Ba3CaZn8 (R3m) was studied in ML-r2SCAN, where its estimated band gap equals 0.00 eV.

CsKMnI4 (P21/m, monoclinic) was studied in ML-r2SCAN+U+rVV10, where its estimated band gap equals 3.71 eV.

Within ML-r2SCAN, Re2AlB2 (R-3m, rhombohedral) is found to have an estimated band gap of 0.00 eV.

V4Cu4HSe4 (Pmn21) was studied in ML-r2SCAN+rVV10, where its estimated band gap equals 0.00 eV.